Estimates, from a fitted model

For each compound: ML-estimated Debye θ [K]; ML-estimated bulk modulus B [GPa]
Au5HgAs (#123): 128 106
Sc2C8Mo4: 651 243
Ti2.71Ni2Sn0.29: 393 156
Ag2SrI4: 112 18.1
Ga0.03Bi0.97: 116 37.3
Fd-3m Sr2Os2O7: 417 153
K3HfBiTe5: 152 21.3
Fm-3m ZrInCo2: 363 148
ordered InAs0.875P0.125: 248 60
Tb(Bi3Ru)4: 166 80
Sr3Ca6Al3GaP10: 363 56
BaSiGe: 282 39.4
CuSb12Ir4: 265 114
Mg6W6C: 307 132
PNi5Co: 411 203
ScPFCTi: 505 133